Approximate values: calculated results with some random noise added.

The metastable charge-state transition level (+1/+2) referenced to the VBM that approximate PBE0 assigns to the complex formed by substitutional F on the O site and substitutional F on the O site in cubic Sc₂O₃ (Ia-3, cubic) is 5.58 eV.
The predicted valence-band offset (WSTe minus SiH) for SiH on WSTe (remark: this method failed a lab check: barrier for holes), using approximate r²SCAN+rVV10 with HSE06 band edges, is about 0.94 eV.
Using approximate DFT-r2SCAN, we find that the W_sep (unrelaxed) for InNi on amorphous HfO2 (remark: a learned potential made the glass) is about 0.3 J m-2.
The predicted valence-band offset (ScAlN₂ minus Al₂O₃) for a ScAlN₂ (010) (Pmc2₁) [wurtzite (10-10)]/Al₂O₃ (01-12) (R-3c) stack, using approximate r²SCAN+rVV10 with HSE06 band edges, is 1.8 eV.
The vacancy formation energy for Ru migration by the vacancy mechanism in Au (Fm-3m, fcc, on Au's site, paired with a vacancy of Au), according to approximate DFT-r2SCAN, is 0.5 eV.
According to approximate HSE06 + spin-orbit coupling, the conduction-band offset (GaP₀.₆₂₅Sb₀.₃₇₅ minus GaAs) for GaAs/GaP₁₋ₓSbₓ (x = 0.375) on a (110) GaAs substrate equals 0.6 eV.
